Source of all values: a machine-learned model estimating the named method's output, not calculations or measurements. Some random noise has been added.

If you need the binding energy (neutral pair relative to its separate neutral parts, positive if bound) for Pt at a site normally held by Al and substitutional Br on the O site side by side in rhombohedral LaAlO3, ML-HSE06 gives about 0.61 eV.
The neutral-pair binding energy that ML-HSE06 assigns to a single Sc interstitial as a nearest neighbour of interstitial Al in β-Si3N4 is about 1.12 eV.
System: an added vanadium atom on top of the layer and the Cl_S substitutional defect side by side in monolayer MoS2 (remark: all defects neutral); functional: ML-HSE06; defect-defect binding energy: 2.53 eV.
The ML-HSE06 functional places the pair binding energy (energy of the isolated neutral defects minus that of the neutral pair) for one Pd atom in an interstitial position paired with the F_i defect at nearest-neighbour distance in α-quartz SiO2 at 4.8 eV.
For a defect pair in AlAs (F-43m) with Te at a site normally held by As next to Mo at an interstitial site (remark: all defects neutral), the defect-defect binding energy at the ML-HSE06 level of theory is 0.2 eV.
In ML-HSE06, the binding energy associated with substitutional W on the Cd site adjacent to an interstitial O atom in zinc-blende CdTe (remark: all defects neutral) is about 3.57 eV.
With ML-HSE06, the neutral binding energy (referenced to the two isolated neutral defects, positive if pairing is favoured) for the H interstitial and an interstitial Ti atom side by side in Si3N4 is 2.49 eV.
Going by ML-HSE06, the binding energy (separated minus paired, all defects neutral) for a single As atom replacing Si directly beside the Li interstitial in 3C-SiC should be 0.7 eV.
Note that the ML-HSE06 pair binding energy (neutral charge states, negative if unbound) for the W vacancy in the first coordination shell of substitutional F on the S site in bulk 2H-WS2 is 1.4 eV.
ML-HSE06 | the defect formed when a single Se vacancy captures an interstitial Nb atom in bulk 2H-WSe2 | pair binding energy (energy of the isolated neutral defects minus that of the neutral pair) | 3.03 eV
